These calculated values have been blurred a little, so none is exact

Formula; Space group; Case; Method; Remark; Result
diamond cubic Si; Fd-3m; first-neighbour pair formed by one Sb atom in place of a host Si atom and substitutional Sb on the Si site; approximate HSE06; -; position of the +2/+1 level above the VBM 0.89 eV
m-HfO2; -; Al_Hf-Al_Hf pair; approximate HSE06; "the host may rearrange around Al_Hf–Al_Hf(+2); a lower state of Al_Hf–Al_Hf(+2) may be missing; the host may rearrange around Al_Hf(+1)"; association energy for Al_Hf(+1) + Al_Hf(+1) → Al_Hf–Al_Hf(+2) 1.95 eV
bixbyite In2O3; -; F substituting for O next to Ge in place of one In atom; approximate HSE06; -; fixed-charge binding energy (q = +2) -0.1 eV
hexagonal GaN; -; Mg_Ga-Mg_Ga complex; approximate HSE06; -; binding energy of the -1 complex 0.06 eV